Surrogate-model predictions

Q: What does ML-predicted r2SCAN+rVV10 give for a Ru (10-10) (P6_3/mmc)/YIr2 (111) (Fd-3m) stack?
A: The work of separation is 4.1 J/m².

Task: estimate the ML-predicted r2SCAN+rVV10 result for a Bi (0001) (R-3m)/Yb (111) (Fm-3m) stack.
Answer: work of separation 1.2 J/m²